Machine-learning estimates, not calculations

surrogate r2SCAN+rVV10 predicts that NaN3(01-12) [R-3m] with a Ni5Ge3(110) [C2] overlayer (remark: this method failed a lab check: work of separation) has a work of separation (WoS) of 0.74 J m-2.
surrogate r2SCAN+rVV10 predicts that GaPO4(0001) [P3_121] with a LaPt2(111) [Fd-3m] overlayer (remark: this method failed a lab check: work of separation) has a work of separation (WoS) of 3.45 J m-2.
surrogate r2SCAN+rVV10 predicts that CaZn2As2(0001) [P-3m1] with a NiMnSb(100) [F-43m] overlayer (remark: this method failed a lab check: work of separation) has a work of separation (WoS) of 1.81 J m-2.
surrogate r2SCAN+rVV10 gives a NiAl(110) coating on B-type pentoxide-structured Nb2O5(100) (remark: this method failed a lab check: a work of adhesion's change between two substrates) an interfacial cleavage energy of 0.98 J m-2.
surrogate r2SCAN+rVV10 predicts that a Ce(001) coating on Al-ended γ-LiAlO2-structured LiAlO2(101) (remark: this method failed a lab check: a work of adhesion's change between two substrates) has an interfacial cleavage energy of 2.25 J m-2.
surrogate r2SCAN+rVV10 predicts that TiIr3(110) [Pm-3m] with a Co2MnGe(100) [Fm-3m] overlayer has a work of separation (WoS) of 5.47 J m-2.
surrogate r2SCAN+rVV10 gives P4/mmm MnAl(201) on P63/mmc Ta2GaC(0001) a work of separation (WoS) of 4.15 J m-2.
surrogate r2SCAN+rVV10 predicts that PtGe(001) [Pnma] with an Au(111) [Fm-3m] overlayer has a work of separation (WoS) of 1.97 J m-2.
surrogate r2SCAN+rVV10 gives Pd2Si(11-21) [P-62m] with a Ru(10-11) [P6_3/mmc] overlayer a work of separation (WoS) of 4.25 J m-2.
surrogate r2SCAN+rVV10 gives Pnma PdGe(011) on P-3m1 SrMg2Sb2(10-11) (remark: this method failed a lab check: work of separation) a work of separation (WoS) of 1.01 J m-2.
surrogate r2SCAN+rVV10 gives CdO(100) [Fm-3m] with a Rh2O3(100) [Pbcn] overlayer a work of separation (WoS) of 1.68 J m-2.
surrogate r2SCAN+rVV10 predicts that PtIn2(110) [Fm-3m] with a FePd(101) [P4/mmm] overlayer has a work of separation (WoS) of 2.51 J m-2.
surrogate r2SCAN+rVV10 gives MnPd(110) [P4/mmm] with a Ti2AlC(0001) [P6_3/mmc] overlayer a work of separation (WoS) of 4 J m-2.
surrogate r2SCAN+rVV10 predicts that Cu2ZnGeSe4(101) [I-42m] with an IrSi(010) [Pnma] overlayer (remark: this method failed a lab check: work of separation) has a work of separation (WoS) of 1.88 J m-2.
surrogate r2SCAN+rVV10 gives CuSbS2(001) [Pnma] with a Sr3Sn2O7(100) [Cmcm] overlayer a work of separation (WoS) of 0.62 J m-2.
surrogate r2SCAN+rVV10 predicts that HfSi2(001) [Cmcm] with a TiN(100) [Fm-3m] overlayer has a work of separation (WoS) of 1.7 J m-2.
surrogate r2SCAN+rVV10 gives C2/m TaSb2(10-1) on Cmcm VB(010) a work of separation (WoS) of 2.59 J m-2.
surrogate r2SCAN+rVV10 predicts that WSi2(101) [I4/mmm] with a MgCu2(111) [Fd-3m] overlayer has a work of separation (WoS) of 3.32 J m-2.
surrogate r2SCAN+rVV10 predicts that Ibam SiSe2(110) on I41/amd BaCu2O2(001) has a work of separation (WoS) of 0.69 J m-2.
surrogate r2SCAN+rVV10 predicts that PbClF(001) [P4/nmm] with an In(001) [I4/mmm] overlayer (remark: this method failed a lab check: work of separation) has a work of separation (WoS) of 0.27 J m-2.
surrogate r2SCAN+rVV10 predicts that LiAlSi(110) [F-43m] with a Ca3SnO(110) [Pm-3m] overlayer has a work of separation (WoS) of 0.96 J m-2.
surrogate r2SCAN+rVV10 predicts that Pm-3m FeNi3(111) on P63/mmc Re(0001) has a work of separation (WoS) of 4.94 J m-2.
surrogate r2SCAN+rVV10 predicts that PtS(101) [P4_2/mmc] with an AuSn(10-10) [P6_3/mmc] overlayer (remark: this method failed a lab check: work of separation) has a work of separation (WoS) of 1.29 J m-2.
surrogate r2SCAN+rVV10 gives ScS(100) [Fm-3m] with a NdHg(100) [Pm-3m] overlayer a work of separation (WoS) of 1.81 J m-2.
surrogate r2SCAN+rVV10 predicts that Cmcm ZrSi2(010) on Pnma LaAsTe(001) (remark: this method failed a lab check: work of separation) has a work of separation (WoS) of 1.7 J m-2.
surrogate r2SCAN+rVV10 gives AlGaAs2(100) [P-4m2] [zincblende (110)] with a W(100) [Im-3m] overlayer (remark: this method failed a lab check: work of separation) a work of separation (WoS) of 3.46 J m-2.
surrogate r2SCAN+rVV10 predicts that Bi3Se4(0001) [R-3m] with a RhTe(10-11) [P6_3/mmc] overlayer has a work of separation (WoS) of 1.3 J m-2.
surrogate r2SCAN+rVV10 gives I4/mmm Pa(110) on Pn-3m SiC2N4(111) (remark: this method failed a lab check: work of separation) a work of separation (WoS) of 1.96 J m-2.
surrogate r2SCAN+rVV10 predicts that SrTe(100) [Fm-3m] with a Nb3B4(101) [Immm] overlayer (remark: this method failed a lab check: work of separation) has a work of separation (WoS) of 1.23 J m-2.
surrogate r2SCAN+rVV10 gives SrZrO3(010) [Pnma] with a WC(10-10) [P-6m2] overlayer (remark: this method failed a lab check: work of separation) a work of separation (WoS) of 1.5 J m-2.
surrogate r2SCAN+rVV10 gives W(110) on RuO2(110) (rutile structure) (remark: this method has passed no lab check, and failed one on pairs that react) an interfacial cleavage energy of 4.13 J m-2.
surrogate r2SCAN+rVV10 gives Fm-3m Co2MnAl(111) on Pnma PtSi(101) a work of separation (WoS) of 3.96 J m-2.